Estimated by a model fitted to DFT

At the estimated r²SCAN+rVV10 level, the Ca(001)/ZrSi2(001) interface (remark: this method has passed no lab check, and failed one on pairs that react) shows an interfacial work of separation of 1.62 J m-2.

At the estimated r²SCAN+rVV10 level, ThRh3(111) (Pm-3m) deposited on Hf(0001) (P6_3/mmc) shows an interfacial work of separation of 4.63 J m-2.

At the estimated r²SCAN+rVV10 level, Nb2B3(010) (Cmcm) deposited on Ni5Ge3(100) (C2) shows an interfacial work of separation of 4.69 J m-2.

At the estimated r²SCAN+rVV10 level, Ti5Se4(100) (I4/m) deposited on AlF3(01-12) (R-3c) (remark: this method failed a lab check: work of separation) shows an interfacial work of separation of 0.57 J m-2.

At the estimated r²SCAN+rVV10 level, YGe3(001) (Cmcm) deposited on Sm2O2S(0001) (P-3m1) (remark: this method failed a lab check: work of separation) shows an interfacial work of separation of 1.2 J m-2.

At the estimated r²SCAN+rVV10 level, MgO(100) (Fm-3m) deposited on RbHoO2(0001) (R-3m) shows an interfacial work of separation of 0.17 J m-2.

According to estimated r²SCAN+rVV10, Cs2O(0001) (R-3m) deposited on Mg2Sn(111) (Fm-3m) has an interfacial work of separation of 0.23 J m-2.

According to estimated r²SCAN+rVV10, Li2ZrF6(10-10) (P-31m) deposited on Sr2Sn(001) (Pnma) has an interfacial work of separation of 0.34 J m-2.

At the estimated r²SCAN+rVV10 level, AlInAs2(001) (P-4m2) [zincblende (100)] deposited on ZnAl2Te4(100) (I-4) shows an interfacial work of separation of 0.41 J m-2.

At the estimated r²SCAN+rVV10 level, NiSi(111) (Pnma) deposited on KI(100) (Fm-3m) (remark: this method failed a lab check: work of separation) shows an interfacial work of separation of 0.59 J m-2.

According to estimated r²SCAN+rVV10, MoTe2(0001) (P6_3/mmc) deposited on Cu2HgSiTe4(001) (I-42m) has an interfacial work of separation of 0.34 J m-2.

According to estimated r²SCAN+rVV10, ZrN(100) (Fm-3m) deposited on RhTe(10-10) (P6_3/mmc) has an interfacial work of separation of 1.38 J m-2.

According to estimated r²SCAN+rVV10, W(110) (Pm-3n) deposited on Y3TaO7(100) (C222_1) (remark: this method failed a lab check: work of separation) has an interfacial work of separation of 2.53 J m-2.

At the estimated r²SCAN+rVV10 level, the La(111)/TiSi-terminated Ti5Si3(10−11) interface (remark: this method has passed no lab check, and failed one on pairs that react) shows an interfacial work of separation of 2.61 J m-2.

At the estimated r²SCAN+rVV10 level, LuMg(111) (Pm-3m) deposited on Ru(0001) (P6_3/mmc) shows an interfacial work of separation of 3.69 J m-2.

According to estimated r²SCAN+rVV10, ThN(111) (Fm-3m) deposited on TaC(100) (Fm-3m) has an interfacial work of separation of 2.81 J m-2.

According to estimated r²SCAN+rVV10, SiB3(010) (Imma) deposited on SrAs(10-10) (P-62m) has an interfacial work of separation of 2.13 J m-2.

According to estimated r²SCAN+rVV10, Pm-3m Ti3InN(111) on P4/mmm TiAlN2(110) [rock salt (100)] has an interfacial work of separation of 2.48 J m-2.

At the estimated r²SCAN+rVV10 level, ScSi(010) (Cmcm) deposited on TbHg(100) (Pm-3m) shows an interfacial work of separation of 2.2 J m-2.

At the estimated r²SCAN+rVV10 level, BaO2(001) (I4/mmm) deposited on MoO3(100) (Pnma) shows an interfacial work of separation of 0.54 J m-2.

At the estimated r²SCAN+rVV10 level, Fm-3m ZrB12(111) on I4/mmm TaNi2(112) shows an interfacial work of separation of 5.37 J m-2.

At the estimated r²SCAN+rVV10 level, Ag(110) (Fm-3m) deposited on TcP3(100) (Pnma) (remark: this method failed a lab check: work of separation) shows an interfacial work of separation of 1.62 J m-2.

At the estimated r²SCAN+rVV10 level, NdAlO3(0001) (R-3c) deposited on InSe(0001) (P-6m2) shows an interfacial work of separation of 0.35 J m-2.

According to estimated r²SCAN+rVV10, Co2FeAl(100) (Fm-3m) deposited on Na(110) (Im-3m) has an interfacial work of separation of 1.32 J m-2.